Formula; Space group; System; Functional; WF [eV]
Mg₂NiGe; P6₃/mmc, No. 194; (10-10) facet; ML-DFT (r2SCAN); 3.9
Pu₂InSe; P6₃/mmc, No. 194; (10-10) facet; ML-r2SCAN+rVV10; 3.4
Hf2TaPd; P4/mmm; (100) surface; ML-r2SCAN+rVV10; 3.8
AlFeCo; Imma, No. 74; (110) facet; ML-DFT (r2SCAN); 4.4